Estimates from a network trained on simulations for real and hypothetical materials (not first-principles results)

Crystal, Symmetry, Functional, Plasma frequency ω_p [eV]
TiTaFe4, P63/mmc, ML-r2SCAN, 3.00